Output of a DFT surrogate for real and hypothetical materials:

1. amorphous lanthanum silicon oxynitride (La0.69Si0.31O1.064N0.394): ML-r2SCAN meta-GGA (remark: a learned potential made the glass) formation energy -2.86 eV per atom
2. amorphous In0.41Si0.3La0.29O1.65: ML-r2SCAN meta-GGA (remark: a learned potential made the glass) formation energy -2.83 eV per atom